Neural-network predictions

With ML-r2SCAN+rVV10, we obtain for TaS<sub>2</sub>(0001)/ZnPtF<sub>6</sub>(01-12) (remark: this method failed a lab check) an ideal work of separation of 0.20 J m-2. With ML-r2SCAN+rVV10, we obtain for the (10-2) surface of Li8Hg3Sn4WSe16 (P1) an E<sub>surf</sub> of 0.36 J m-2.